Surrogate-model predictions

estimated r2SCAN+rVV10 gives the tetragonal Ag2BaGeS4(100)/cubic Ge(111) interface a work of separation of 1.2 J/m².
estimated r2SCAN+rVV10 gives the cubic V(100)/rhombohedral BaTiO3(11-20) interface (remark: this method failed a lab check: work of separation) a work of separation of 2.2 J/m².
estimated r2SCAN+rVV10 gives the cubic TbMg(100)/cubic Mo(111) interface a work of separation of 3.4 J/m².
estimated r2SCAN+rVV10 gives the tetragonal Nb4O5(201)/trigonal CaI2(0001) interface (remark: this method failed a lab check: work of separation) a work of separation of 0.3 J/m².
estimated r2SCAN+rVV10 predicts that Cmcm CaTi2O4(001) on Pnma Ca2Si(001) (remark: this method failed a lab check: work of separation) has a work of separation of 1.3 J/m².
estimated r2SCAN+rVV10 gives Fm-3m Rh(111) on Fm-3m ZrB12(111) a work of separation of 5.7 J/m².
estimated r2SCAN+rVV10 predicts that Fm-3m VN(100) on Fm-3m Ac(111) has a work of separation of 1.9 J/m².
estimated r2SCAN+rVV10 predicts that the tetragonal YSi2(101)/hexagonal Ti5Si3(10-10) interface has a work of separation of 3.5 J/m².
estimated r2SCAN+rVV10 gives the tetragonal NbRu(101)/hexagonal BeO(11-20) interface (remark: this method failed a lab check: work of separation) a work of separation of 1.2 J/m².
estimated r2SCAN+rVV10 predicts that Ga(010) on C-ended W2C(110) (ζ-Fe2N structure) (remark: this method has passed no lab check, and failed one on pairs that react) has a work of separation of 2.2 J/m².
estimated r2SCAN+rVV10 predicts that the cubic FeNi3(100)/tetragonal MnF2(100) interface (remark: this method failed a lab check: work of separation) has a work of separation of 1.1 J/m².
estimated r2SCAN+rVV10 gives the TaN(10-10) [P-62m]/tetragonal TaO2(100) interface a work of separation of 4.1 J/m².
estimated r2SCAN+rVV10 predicts that Fm-3m TaC(100) on Fm-3m NdTe(100) has a work of separation of 1.3 J/m².
estimated r2SCAN+rVV10 predicts that the hexagonal Hf(0001)/orthorhombic YScO3(001) interface (remark: this method failed a lab check: work of separation) has a work of separation of 2.5 J/m².
estimated r2SCAN+rVV10 predicts that the monoclinic Nb2Se(001)/cubic Nb(100) interface has a work of separation of 2.6 J/m².
estimated r2SCAN+rVV10 gives C2/m TiO(201) on Pmc21 AlInN2(110) [wurtzite (10-10)] (remark: this method failed a lab check: work of separation) a work of separation of 2.4 J/m².
estimated r2SCAN+rVV10 predicts that the tetragonal NbIr(101)/tetragonal MnGa(001) interface has a work of separation of 4.3 J/m².
estimated r2SCAN+rVV10 predicts that F-43m InP(100) on P63/mmc SrCuAs(10-10) has a work of separation of 1.4 J/m².
estimated r2SCAN+rVV10 gives the hexagonal HfB2(0001)/tetragonal Sr3Ti2O7(001) interface (remark: this method failed a lab check: work of separation) a work of separation of 1.5 J/m².
estimated r2SCAN+rVV10 gives the rhombohedral La4Ti3O12(0001)/trigonal Tm2O2S(0001) interface a work of separation of 1.1 J/m².
estimated r2SCAN+rVV10 predicts that the rhombohedral B13C2(0001)/trigonal MgO2H2(0001) interface (remark: this method failed a lab check: work of separation) has a work of separation of 0.4 J/m².
estimated r2SCAN+rVV10 gives I41/a BaMoO4(001) on Fd-3m ZnAl2O4(100) a work of separation of 2 J/m².
estimated r2SCAN+rVV10 predicts that the cubic Nb3Te(111)/trigonal TiTe2(0001) interface has a work of separation of 1.9 J/m².
estimated r2SCAN+rVV10 predicts that I4/mmm In(001) on I41/amd TiO2(112) (remark: this method failed a lab check: work of separation) has a work of separation of 0.6 J/m².